Properties predicted by machine learning for materials that may not exist (not simulated directly)

At the ML-HSE06+SOC level, GaAs/Si0.3125Ge0.6875 on GaAs(110) (remark: this method failed a lab check) shows a hole barrier from the first layer into the second of -0.37 eV.

According to ML-HSE06+SOC, InP1−xSbx (x = 0.625)/InxAl1−xSb (x = 0.5) grown on GaSb(001) (remark: this method failed a lab check) has a hole barrier from the first layer into the second of -0.06 eV.

At the ML-HSE06+SOC level, GaAs/Zn0.375Mg0.625S0.5625Te0.4375 on In0.0625Ga0.9375As(001) (remark: this method failed a lab check) shows a hole barrier from the first layer into the second of 0.63 eV.

At the ML-HSE06+SOC level, AlAs/Zn0.75Cd0.25Te on In0.0625Al0.9375Sb(001) (remark: this method failed a lab check) shows a hole barrier from the first layer into the second of -0.03 eV.

At the ML-HSE06+SOC level, InxGa1−xSb (x = 0.5625)/InSb grown on CdTe(001) (remark: this method failed a lab check) shows a hole barrier from the first layer into the second of 0.01 eV.

According to ML-HSE06+SOC, GaAs0.3125Sb0.6875/Al0.1875Ga0.8125Sb on AlSb(001) (remark: this method failed a lab check) has a hole barrier from the first layer into the second of 0.08 eV.

At the ML-HSE06+SOC level, Al0.1875Ga0.8125Sb/In0.4375Ga0.5625As0.3125Sb0.6875 on Al0.3125Ga0.6875Sb(001) (remark: this method failed a lab check) shows a hole barrier from the first layer into the second of 0.02 eV.

According to ML-HSE06+SOC, GaAs1−xPx (x = 0.125)/InxAl1−xP (x = 0.875) grown on GaAs(001) (remark: this method failed a lab check) has a hole barrier from the first layer into the second of 0.36 eV.